# Output of a DFT surrogate for real and hypothetical materials (not calculations)

TlAgBeBr4 (space group P21/m) | ML-r²SCAN+rVV10 | effective hole mass: 1.66 m_0
Ag₂CrSe₂Br (space group P3̄m1) | ML-r²SCAN | effective hole mass: 0.73 m_0
CsTlBr₄ (cesium tetrabromothallate) (space group P2₁/c) | ML-r²SCAN+rVV10 | effective hole mass: 3.8 m_0
C₁₄H₁₀AgN₅O₃S₂ (space group P2/c) | ML-r²SCAN+rVV10 | effective hole mass: 6.6 m_0